Estimates, from a fitted model

Table. ML-estimated thermal conductivity κ [W/(m K)].
Na₀.₉Li₀.₁F 7.6
GaInZnTe₄ 2.05
LiY₀.₇Lu₀.₃F₄ 4.32
Ag₂TiBaS₄ (No. 23) 0.61
Ga₃Li₃Se₂S₄ 4.90
Cr₂Se₅ 2.30
RuNiCl₂O₄ 4.37
Cu₂Ge₃S₃ 2.12
O₆SeSrTi 3.30
Tb₂TeI₂ 6.2
CuAl₀.₈Cr₀.₂O₂ 4.62
Hg0.9Mg0.1Te 0.81
LiRhSe2 2.76
Cu3NbS3.87Se0.13 3.67
Cd4Hg6Te9S 0.55
ErGe₂S 17.3
Ca₂O₄Zr 4.23
Fe₄Rb₇Te₈ 1.10
Ca1.008Mg0.984Fe0.0048Co0.0002Mn0.003C2O6 5.7
NiZrP 11.4
NaCl₀.₉I₀.₁ 2.81
K₂Ge₂Sb₄S₁₁ 0.90
niobium oxide arsenate (NbAsO₅) 5.8
Sr2NaI0.95Cl0.05O6 (P21/c) 1.72
Sr13Ga6Pt8O 4.86
NbCo₀.₈Ni₀.₂Sn 6.1
Ti₀.₂Hf₀.₈F₄ 2.52
Na₆Ge₂O₇ 3.26
Ba₂NCl 1.29
Al₀.₉₆Ga₀.₀₄As₀.₅₅₉Sb₀.₄₄₁ 13.4
Na2B3Ta0.8Sb0.2O8 1.99
KLi₀.₀₃Ag₂.₉₇Se₂ 0.366